Estimated by a model fitted to DFT

According to ML-estimated DFT-HSE06, the yttrium–strontium complex (Y(Al)–Sr(Al)) in α-Al₂O₃ (remark: shallow levels aren't counted) has a transition level above valence band (+2/+1) of 0.38 eV.

At the ML-estimated DFT-HSE06 level, As on N's site next to As on N's site in wurtzite AlN (space group P63mc) (remark: shallow levels aren't counted) shows a transition level above valence band (+1/0) of 1.97 eV.